Machine-learning estimates, not calculations

## bixbyite indium oxide [Ia-3], C interstitial defect complexed with a W-for-In substitution
estimated HSE06 hybrid DFT results
binding energy (positive if they attract) (Fermi level at mid-gap): -2.25 eV

## 4H-silicon carbide, H interstitial defect complexed with a Cd-for-Si substitution
estimated HSE06 hybrid DFT results
binding energy (positive if they attract) (between neutral defects): 3.34 eV